{"compound": "Ir (111) contact to single-layer PtS2", "method": "ML-r2SCAN+rVV10", "energy per unit area to separate the interface into unrelaxed slabs [J m-2]": 1.78}
{"compound": "TiSe2 contact to single-layer WSe2", "method": "ML-r2SCAN+rVV10", "energy per unit area to separate the interface into unrelaxed slabs [J m-2]": 0.29}
{"compound": "monolayer h-BN on 1T-TaS2", "method": "ML-r2SCAN+rVV10", "energy per unit area to separate the interface into unrelaxed slabs [J m-2]": 0.28}
{"compound": "TiS2 contact to single-layer Bi2Se3", "method": "ML-r2SCAN+rVV10", "energy per unit area to separate the interface into unrelaxed slabs [J m-2]": 0.25}
{"compound": "Rh (111) contact to single-layer SnSe2", "method": "ML-r2SCAN+rVV10", "energy per unit area to separate the interface into unrelaxed slabs [J m-2]": 3.25}
{"compound": "MoSi2 (110) contact to single-layer PdSe2", "method": "ML-r2SCAN+rVV10", "energy per unit area to separate the interface into unrelaxed slabs [J m-2]": 2.11}
{"compound": "Cd (10-10) contact to single-layer PtSe2", "method": "ML-r2SCAN+rVV10", "energy per unit area to separate the interface into unrelaxed slabs [J m-2]": 0.50}
{"compound": "In (101) contact to single-layer MoSSe (Se side down)", "method": "ML-r2SCAN+rVV10", "energy per unit area to separate the interface into unrelaxed slabs [J m-2]": 0.44}
{"compound": "monolayer WSi2N4 on ZrSiSe", "method": "ML-r2SCAN+rVV10", "energy per unit area to separate the interface into unrelaxed slabs [J m-2]": 0.31}
{"compound": "Ta2Se contact to single-layer HfS2", "method": "ML-r2SCAN+rVV10", "energy per unit area to separate the interface into unrelaxed slabs [J m-2]": 0.38}
{"compound": "monolayer GeS on Ti2CCl2", "method": "ML-r2SCAN+rVV10", "energy per unit area to separate the interface into unrelaxed slabs [J m-2]": 0.25}
{"compound": "Zn (10-10) contact to single-layer GaS", "method": "ML-r2SCAN+rVV10", "energy per unit area to separate the interface into unrelaxed slabs [J m-2]": 0.31}
{"compound": "monolayer HfSe2 on Ni(111)", "method": "ML-r2SCAN+rVV10", "energy per unit area to separate the interface into unrelaxed slabs [J m-2]": 1.13}
{"compound": "monolayer MoSSe (Se side down) on Ca2N", "method": "ML-r2SCAN+rVV10", "energy per unit area to separate the interface into unrelaxed slabs [J m-2]": 1.24}
{"compound": "IrO2 (110) contact to single-layer PtSe2", "method": "ML-r2SCAN+rVV10", "energy per unit area to separate the interface into unrelaxed slabs [J m-2]": 0.77}
{"compound": "monolayer ZrS2 on NbC(100)", "method": "ML-r2SCAN+rVV10", "energy per unit area to separate the interface into unrelaxed slabs [J m-2]": 1.06}
{"compound": "monolayer α-In2Se3 (tetrahedral In down) on Cu(111)", "method": "ML-r2SCAN+rVV10", "energy per unit area to separate the interface into unrelaxed slabs [J m-2]": 0.70}
{"compound": "monolayer phosphorene on TiSe2", "method": "ML-r2SCAN+rVV10", "energy per unit area to separate the interface into unrelaxed slabs [J m-2]": 0.29}
{"compound": "monolayer MoS2 on Y(0001)", "method": "ML-r2SCAN+rVV10", "energy per unit area to separate the interface into unrelaxed slabs [J m-2]": 2.11}
{"compound": "monolayer GaS on TiC(100)", "method": "ML-r2SCAN+rVV10", "energy per unit area to separate the interface into unrelaxed slabs [J m-2]": 0.42}
{"compound": "Al (100) contact to single-layer MoSi2N4", "method": "ML-r2SCAN+rVV10", "energy per unit area to separate the interface into unrelaxed slabs [J m-2]": 0.30}
{"compound": "TiTe2 contact to single-layer ZrS2", "method": "ML-r2SCAN+rVV10", "energy per unit area to separate the interface into unrelaxed slabs [J m-2]": 0.26}
{"compound": "Al (100) contact to single-layer TiS3", "method": "ML-r2SCAN+rVV10", "energy per unit area to separate the interface into unrelaxed slabs [J m-2]": 2.41}
{"compound": "TaN (100) contact to single-layer WSi2N4", "method": "ML-r2SCAN+rVV10", "energy per unit area to separate the interface into unrelaxed slabs [J m-2]": 0.76}